rhombohedral ZnCo2B (R3m) by ML-r2SCAN => interband ε2 (5 eV) 9.5
orthorhombic Zn4Ir3MgBa2 (Pmm2) by ML-r2SCAN => interband ε2 (3 eV) 12.3
monoclinic TiZr8O3 (C2/m) by ML-r2SCAN => lowest plasmon 14.8 eV
rhombohedral MnZnCl4 (R-3m) by ML-r²SCAN+U+rVV10 shifted to the HSE06 gap => refractive index at 589 nm 1.87
orthorhombic Be4CuO5 (Ama2) by ML-r²SCAN+U+rVV10 => lead of parallel spins over the best other order -4 meV per magnetic atom
Mg5PdZn4 (P4/mmm) by ML-r2SCAN => rms Fermi velocity 10.7 ×10⁵ m/s
orthorhombic MoRe2V (Immm) by ML-r2SCAN => interband ε2 (1.5 eV) 32.9
orthorhombic Ga2Ce (Pnma) by ML-r2SCAN => absorption of a small sphere in water (400 to 700 nm) 12.2 μm²/μm³
triclinic Ga2VTl3Cl2F12 (P-1) by ML-r²SCAN shifted to the HSE06 gap => birefringence at long wavelengths 0.065
InBrCl2 (P42/mnm) by ML-r²SCAN+rVV10 shifted to the HSE06 gap => birefringence at 589 nm 0.053
orthorhombic ScHo3K4Te8 (P2221) by ML-HSE06 (remark: 4f levels left out) => estimated band gap with spin-orbit coupling 1.48 eV
tetragonal Zr2Pt9Hf (P4/mmm) by ML-r2SCAN => daylight through a 10 nm film 10.2 %